Machine-learning estimates, not calculations

Crystal, Theory, Remark, Result
dicobalt boride (101)/cadmium(0001) interface, ML-predicted r2SCAN+rVV10, -, work of separation (WoS) 2.07 J/m2
AuSn₄(110)/CdZnTe₂(100) [zincblende (110)] interface, ML-predicted r2SCAN+rVV10, this method failed a lab check: work of separation, work of separation (WoS) 0.62 J/m2
Fm-3m Co2MnAl(110) on I-42d CuGaS2(101), ML-predicted r2SCAN+rVV10, this method failed a lab check: work of separation, work of separation (WoS) 1.81 J/m2
SmRh(100)/Pt₃Te₄(0001) interface, ML-predicted r2SCAN+rVV10, -, work of separation (WoS) 2.13 J/m2
lanthanum(111) bonded to MnP-structured nickel monosilicide (011), ML-predicted r2SCAN+rVV10, "this method has passed no lab check, and failed one on pairs that react", interfacial cleavage energy 3.13 J/m2
HfW₂(110)/Sr₃P₂O₈(011̄2) interface, ML-predicted r2SCAN+rVV10, this method failed a lab check: work of separation, work of separation (WoS) 1.75 J/m2
palladium(111)/silver zinc tin sulfide (001) interface, ML-predicted r2SCAN+rVV10, this method failed a lab check: work of separation, work of separation (WoS) 1.4 J/m2
1T'-MoTe₂(001)/niobium monoboride (010) interface, ML-predicted r2SCAN+rVV10, -, work of separation (WoS) 2.04 J/m2
ditantalum silicide (112)/gadolinium aluminate (110) interface, ML-predicted r2SCAN+rVV10, this method failed a lab check: work of separation, work of separation (WoS) 2.39 J/m2
zinc silicon arsenide (110)/InGaP₂(100) [zincblende (110)] interface, ML-predicted r2SCAN+rVV10, -, work of separation (WoS) 1.8 J/m2
palladium monotelluride (101̄0)/Ti₅Se₄(100) interface, ML-predicted r2SCAN+rVV10, -, work of separation (WoS) 1.09 J/m2
thulium(101̄0)/tetragonal barium titanate (110) interface, ML-predicted r2SCAN+rVV10, this method failed a lab check: work of separation, work of separation (WoS) 2.7 J/m2
dirhodium phosphide (110)/hafnium diboride (101̄1) interface, ML-predicted r2SCAN+rVV10, -, work of separation (WoS) 3.43 J/m2
potassium fluoride (100)/copper zinc germanium selenide (001) interface, ML-predicted r2SCAN+rVV10, -, work of separation (WoS) 0.33 J/m2
Os(0001) on HfSi2(111) (C49 structure), ML-predicted r2SCAN+rVV10, "this method has passed no lab check, and failed one on pairs that react", interfacial cleavage energy 4.47 J/m2
titanium ditelluride (0001)/cadmium telluride (100) interface, ML-predicted r2SCAN+rVV10, this method failed a lab check: work of separation, work of separation (WoS) 0.27 J/m2
I41md NbP(001) on I41/amd TiO2(112), ML-predicted r2SCAN+rVV10, this method failed a lab check: work of separation, work of separation (WoS) 2.14 J/m2
P4/mmm BaNb4O6(001) on P4/nmm TmOI(001), ML-predicted r2SCAN+rVV10, this method failed a lab check: work of separation, work of separation (WoS) 0.59 J/m2
LuIr₂(100)/dicalcium silicide (001) interface, ML-predicted r2SCAN+rVV10, this method failed a lab check: work of separation, work of separation (WoS) 2.57 J/m2
titanium hydride (112)/ditungsten carbide (010) interface, ML-predicted r2SCAN+rVV10, -, work of separation (WoS) 3.43 J/m2
NaScO₂(101̄4)/lead bromide (101) interface, ML-predicted r2SCAN+rVV10, -, work of separation (WoS) 0.46 J/m2
I41md NbP(103) on Fm-3m Al(100), ML-predicted r2SCAN+rVV10, -, work of separation (WoS) 2.23 J/m2
ThRh₃(100)/barium tritelluride (001) interface, ML-predicted r2SCAN+rVV10, this method failed a lab check: work of separation, work of separation (WoS) 2.76 J/m2
P4/mbm Hf3Ge2(110) on Cmcm Al2TiO5(010), ML-predicted r2SCAN+rVV10, this method failed a lab check: work of separation, work of separation (WoS) 2.54 J/m2
YZn(100)/zirconium dodecaboride (100) interface, ML-predicted r2SCAN+rVV10, -, work of separation (WoS) 3.87 J/m2
Pnma Pt3Ge2(101) on Pnma HfSi(001), ML-predicted r2SCAN+rVV10, -, work of separation (WoS) 3.11 J/m2
NbPd₃(101)/ZrW₂(111) interface, ML-predicted r2SCAN+rVV10, -, work of separation (WoS) 5.46 J/m2
Cmcm TiSi2(010) on P63/mmc Nb4AlC3(0001), ML-predicted r2SCAN+rVV10, -, work of separation (WoS) 4.32 J/m2
FeNi₃(100)/copper indium sulfide (103) interface, ML-predicted r2SCAN+rVV10, this method failed a lab check: work of separation, work of separation (WoS) 2.68 J/m2
Ta₄AlC₃(0001)/rubidium selenide (110) interface, ML-predicted r2SCAN+rVV10, this method failed a lab check: work of separation, work of separation (WoS) 1.06 J/m2
vanadium aluminum carbide (0001)/nickel monoboride (010) interface, ML-predicted r2SCAN+rVV10, -, work of separation (WoS) 4.65 J/m2
Fd-3m Ge(100) on P-4m2 Ga2AsP(001) [zincblende (100)], ML-predicted r2SCAN+rVV10, -, work of separation (WoS) 1.27 J/m2